Machine-learning estimates, not calculations

Within ML-estimated HSE06, a nearest-neighbor pair of a Zr_In substitution and copper on the indium site in bixbyite In2O3 (Ia-3) (remark: shallow levels aren't counted) is found to have an energy of the 0/-1 transition above the valence band top of 1.44 eV.